Surrogate-model predictions

Task: estimate the ML-HSE06 result for a vacant Hf site beside Al substituting for Hf in HfO2 (Pca21) (remark: shallow levels aren't counted).
Answer: transition level above valence band (-2/-3) 1.96 eV

Task: estimate the ML-estimated HSE06 result for the nearest-neighbour configuration of N at an interstitial site and B substituting for Si in 4H-SiC (P63mc) (remark: shallow levels aren't counted).
Answer: transition level above valence band (+2/+1) 0.27 eV